Properties predicted by machine learning for known or invented materials:

When Tb6Hf6Zr14Zn2N27 in No. 174 is calculated with ML-DFT (r2SCAN), the bare plasma frequency ω_pl is 3.1 eV.

We ran ML-DFT (r2SCAN) on ZnGeTe in P3m1 and found that its electrical resistivity at 300 K is 43 μΩ·cm.